Machine-learning estimates (not first-principles results)

When a (221)-oriented intermetallic CaIrAl2 surface [Fm-3m] is calculated with ML-r2SCAN, the surface energy is 0.8 J/m².

We ran ML-r2SCAN on the (100) surface of IrO3F [P21/c] and found that its surface energy is 0.2 J/m².

When a (0001)-oriented ordered ScGa0.25Al0.75 surface [R-3m] is calculated with ML-r2SCAN, the surface energy is 1.5 J/m².

We ran ML-r2SCAN+rVV10 on the (001) surface of FrRbSnTeH6 [C2/m] and found that its surface energy is 0.2 J/m².